Estimates for ideal, clean interfaces

Q: What does surrogate r2SCAN+rVV10 give for R-3m MoB2(10-14) on Fm-3m MgO(100) (remark: this method failed a lab check: work of separation)?
A: The work of separation W_sep is 1.2 J/m^2.

Task: estimate the surrogate r2SCAN+rVV10 result for Pmmn Cu3Al(100) on P3121 Se(10-10) (remark: this method failed a lab check: work of separation).
Answer: work of separation W_sep 1.3 J/m^2

Q: What does surrogate r2SCAN+rVV10 give for cubic LuS(100) covered by trigonal Ti2O(01-11)?
A: The work of separation W_sep is 1.5 J/m^2.

Q: What does surrogate r2SCAN+rVV10 give for α-Tl(0001) covered by hexagonal Nd(0001)?
A: The work of separation W_sep is 1.5 J/m^2.